Surrogate-model predictions

AlAs in F-43m, Ar migration by the interstitial mechanism, zinc-blende, charge 0
functional: ML-DFT-HSE06
migration barrier: 1.2 eV

Al₂O₃ in C2/m, no. 12, tungsten hopping between interstitial positions, θ-phase, neutral charge state
functional: ML-DFT-HSE06
migration barrier: 0.97 eV

SeZn in F4̄3m, no. 216, arsenic hopping between interstitial positions, zinc-blende, 2+ charge state
functional: estimated DFT-r2SCAN
migration barrier: 0.79 eV

O₃SrTi in I4/mcm, no. 140, nitrogen hopping between interstitial positions, tetragonal, 1+ charge state
functional: ML-estimated DFT-HSE06
migration barrier: 1.52 eV

La2O3 in P-3m1, C migration by the vacancy mechanism, hexagonal, on O's site, paired with a vacancy of O, charge +2
functional: ML-predicted DFT-HSE06
migration barrier: 1.01 eV

SiC in P63mc, Mg migration by the vacancy mechanism, 4H, on Si's site, paired with a vacancy of Si, charge -1
functional: estimated DFT-HSE06
migration barrier: 4.59 eV

WSe2 in P63/mmc, Ni migration by the interstitial mechanism, bulk 2H, charge +2
functional: ML-DFT-r2SCAN
migration barrier: 1.14 eV

HfO₄Zr in Pc, no. 7, manganese hopping between interstitial positions, ordered ferroelectric, 4+ charge state
functional: estimated DFT-r2SCAN
migration barrier: 2.47 eV

CdTe in F4̄3m, no. 216, carbon hopping between interstitial positions, zinc-blende, 1- charge state
functional: ML-estimated DFT-r2SCAN
migration barrier: 0.67 eV

O₂Zr in P4₂/nmc, no. 137, germanium hopping between interstitial positions, tetragonal, 4+ charge state
functional: surrogate DFT-r2SCAN
migration barrier: 2.49 eV

O₂Ti in I4₁/amd, no. 141, chromium hopping between interstitial positions, anatase, 1+ charge state
functional: surrogate DFT-r2SCAN
migration barrier: 0.99 eV

CTa in Fm3̄m, no. 225, carbon-vacancy-assisted migration of carbon-site hafnium, rock-salt
functional: estimated DFT-r2SCAN
migration barrier: 4.19 eV

In2O3 in Ia-3, Mo migration by the interstitial mechanism, bixbyite, charge +1
functional: ML-DFT-r2SCAN
migration barrier: 1.41 eV

BAs in F-43m, Ta migration by the vacancy mechanism, zinc-blende, on B's site, paired with a vacancy of B, charge +2
functional: estimated DFT-r2SCAN
migration barrier: 3.76 eV

O₂Sn in P4₂/mnm, no. 136, gallium hopping between interstitial positions, rutile, 1+ charge state
functional: surrogate DFT-r2SCAN
migration barrier: 0.5 eV

LiTaO3 in R3c, Hf migration by the interstitial mechanism, rhombohedral, charge +2
functional: ML-DFT-r2SCAN
migration barrier: 1.71 eV